Rough figures, taken from calculations and perturbed at random

## bixbyite In2O3, complex of substitutional Ga on the In sublattice and a H interstitial
approximate HSE06 results
energy lowering upon pairing, Ga_In(0) + H_i(+1) → Ga_In–H_i(+1): 0.04 eV

## β-Ga2O3, In_Ga-Si_Ga complex
approximate HSE06 results
pair binding energy (In_Ga(0) + Si_Ga(+1) → In_Ga–Si_Ga(+1)): 0.39 eV

## silicon, nearest-neighbour configuration of an interstitial Cu atom and Zn at a site normally held by Si
approximate HSE06 results
charge-neutral pair binding energy: 1.36 eV

## 4H-SiC, complex of a vanadium dopant on a silicon site and antisite carbon on the silicon sublattice
approximate hybrid DFT (HSE06) results
binding energy (neutral defects, positive means attraction): 0.04 eV